Estimates, from a fitted model

# ML-estimated band gap [eV]; ML-estimated heat of formation [eV/atom]; ML-estimated average atomic volume [Å³]
KLi3Al4O8: 7.1 -3.0 11.3
Rb2CoSe2: 2.1 -1.0 32
KZnN: 1.3 -0.19 17.2
Ti0.92Gd0.08O2: 3.3 -3.3 11.0
silver tetrabromoaluminate: 4.6 -1.1 32
Eu2MnGe2SeS6: 2.3 -1.3 24
CeGa3S6: 2.3 -1.3 22
Ni3(OI)2: 2.1 -0.79 18.4
Ga0.4In0.6As0.76Sb0.24: 0.47 -0.27 27
CaCsSbSe3: 1.8 -1.2 33
Bi0.87Ag0.13O: 1.8 -1.0 18.1
K2PbCr2Se8: 1.1 -0.68 28
YbP6: 0.54 -0.49 19.3
Sr3Ga2P4: 1.6 -1.0 25
Ti0.96V0.04O2: 3.1 -3.2 10.7
NaY0.6Bi0.4Ti4O10: 3.1 -3.1 12.0
Mg0.99Sr0.01Ga2Se4: 2.9 -1.0 25
YbKSiTe4: 1.0 -0.9 34
KInS1.8Te0.2: 2.8 -1.1 28
NNaSr: 1.2 -0.38 18.8
Sc2BeS4: 2.5 -1.9 19.3
Sr2Ni0.93Mg0.07WO6 (space group I4/m): 3.2 -2.6 12.2
RbAg2I3: 3.3 -0.78 38
CuLu2O4: 1.6 -3.0 11.9
EuCu3Co4O12: 0.10 -1.3 9.4
EuAg2SnSe4: 1.5 -0.8 26
KNdSnO4: 4.4 -2.7 14.9
MgAg2SnS4: 2.2 -0.65 24
SrCe2S4: 2.1 -2.5 24
Mg1.2Ca1.8N2: 2.7 -1.0 15.2
Si0.94Sn0.06O2: 7.2 -3.0 13.0
Zn0.99Al0.01O: 3.3 -1.8 12.0